Compound  Method  Contact potential [eV]
cubic Cu(111) on a cubic Cu(100) substrate, coincidence cell 2  ML-r²SCAN+rVV10  0.33
orthorhombic AuSn₄(010) on a cubic MgCu₂(100) substrate  ML-r²SCAN+rVV10  0.10
cubic Pt(111) on a cubic BaMoO₃(100) substrate  ML-r²SCAN+rVV10  2.65
cubic YP(100) on a CsNi₃(001) [I4/mmm] substrate  ML-r²SCAN+rVV10  1.55
cubic NdTe(100) on a cubic Fe(111) substrate  ML-r²SCAN+rVV10  -0.81
rhombohedral NiS(112̄0) on a W(100) [Im3̄m] substrate  ML-r²SCAN+rVV10  1.30
trigonal HfTe₂(0001) on a cubic Cu(111) substrate, coincidence cell 4  ML-r²SCAN+rVV10  -0.08
cubic NdTe(100) on a rhombohedral SrSn₂As₂(0001) substrate  ML-r²SCAN+rVV10  -0.75